# Estimates from a network trained on simulations for materials that may not exist (not simulated directly)

When Hf4C2Te [R-3m] is calculated with ML-r²SCAN, the max. plasma freq. is 3.38 eV.